These calculated values have been blurred a little, so none is exact

{"compound": "rutile GeO2", "space_group": "P42/mnm", "system": "F substituting for O as a nearest neighbour of As on the Ge sublattice", "method": "approximate HSE06", "binding energy (positive if they attract) (As_Ge(-1) + F_O(+1) → As_Ge–F_O(0)) [eV]": 1.26}